Output of a DFT surrogate

At the ML-r2SCAN+rVV10 level, rhombohedral Ta$_{15}$Sb$_7$Mo$_7$Se$_2$S$_{35}$ (R3m) shows a universal anisotropy index of 3.4.